These calculated values have been blurred a little, so none is exact.

As for P in place of Ge or Si at the interface of Si0.5Ge0.5 on Si(110) (1.19×10¹⁴ per cm²) (remark: the alloy is an ordered stand-in), the segregation energy (from the interior of Si0.5Ge0.5) with approximate HSE06 hybrid DFT comes out at about 0.0 eV.
The entry for Tl substituting for Ge or Si at the Si0.5Ge0.5/Si(111) heterointerface (1.95 × 10¹⁴ atoms per square centimeter) (remark: the alloy is an ordered stand-in) records the approximate r2SCAN meta-GGA segregation energy (from the interior of Si) as about -0.22 eV.
The approximate r2SCAN meta-GGA value of the segregation energy (from the interior of Si0.5Ge0.5) for the F interstitial at the interface between Si0.5Ge0.5 and the Si(111) substrate (0.65 × 10¹⁴ atoms per square centimeter) (remark: the alloy is an ordered stand-in) is 0.1 eV.
The segregation energy (from the interior of Si0.75Ge0.25) that approximate r2SCAN meta-GGA assigns to Pb substituting for Ge or Si at the Si0.75Ge0.25/Si(001) heterointerface (0.84 × 10¹⁴ atoms per square centimeter) (remark: the alloy is an ordered stand-in) is -0.02 eV.
Next is the Li interstitial at the interface between Si0.75Ge0.25 and the Si(001) substrate (1.69 × 10¹⁴ atoms per square centimeter) (remark: the alloy is an ordered stand-in), where approximate HSE06 hybrid DFT puts the segregation energy (from the interior of Si) at about -0.12 eV.
The approximate r2SCAN meta-GGA functional places the segregation energy (from the interior of Si) for Se substituting for Ge or Si at the Si0.75Ge0.25/Si(001) heterointerface (0.84 × 10¹⁴ atoms per square centimeter) (remark: the alloy is an ordered stand-in) at -0.09 eV.
The approximate HSE06 hybrid DFT data give the segregation energy (from the interior of GaAs) for the hydrogen interstitial at the interface between In0.25Ga0.75As and the GaAs(001) substrate (1.56 × 10¹⁴ atoms per square centimeter) as about -0.1 eV.
For C substituting for As at the AlAs/GaAs(001) heterointerface (1.56 × 10¹⁴ atoms per square centimeter), approximate HSE06 hybrid DFT gives the segregation energy (from the interior of GaAs) as about -0.54 eV.
